Estimates, from a fitted model

# ML-estimated formation enthalpy [eV atom⁻¹]; ML-estimated Debye temperature Θ_D [K]; ML-estimated total thermal conductivity [W/(m K)]; ML-estimated highest phonon frequency [cm⁻¹]; ML-estimated bulk modulus [GPa]
InSn4, -0.05 148 34 119 47.1
MnCo2, -0.12 431 56 292 149
LaSb4, -0.58 201 10 158 50
VBCo2, -0.38 540 13 547 261
Zn2PCl, -0.79 268 3.0 359 46.4
MoBr4, -0.68 139 1.8 318 14.4
CdHCl, -0.62 175 1.4 1496 18.7
Cr4Sb2Pb6O21, -1.6 242 1.3 932 53
Y3Hf5, -0.07 220 13 154 69
AlAg3Cl6, -1.1 143 0.31 429 23.4
orthorhombic Gd0.96Lu0.04CoO2.982 (No. 62), -2.6 472 4.8 673 187
Ge3P, -0.05 320 8 359 53
OsMo3Ge9P2, -0.23 437 5.1 374 154
CoCl3, -0.9 228 1.9 382 23.1
TmRh4Si2, -1.0 382 15 413 203
BeBr5, -0.61 115 1.0 644 7.7